Surrogate-model predictions

Within surrogate r2SCAN+rVV10, Fm-3m Pd(111) on P63/mmc Zn(0001) is found to have a work of interfacial separation of 3.24 J m⁻².